Estimated by a model fitted to DFT

1. 3C-SiC, indium at the carbon position complexed with phosphorus at the silicon position: ML-predicted HSE (remark: shallow levels aren't counted) (+1/0) defect level above the top of the valence band 0.96 eV
2. indium gallium zinc oxide (InGaZnO4) (P2/m), magnesium at the indium position complexed with a native oxygen interstitial, long-range-ordered alloy: ML-predicted HSE (remark: shallow levels aren't counted) (0/−1) defect level above the top of the valence band 1.43 eV
3. rutile GeO2 (P42/mnm), magnesium at the germanium position complexed with silicon at the germanium position: ML-predicted HSE (remark: shallow levels aren't counted) (0/−1) defect level above the top of the valence band 0.91 eV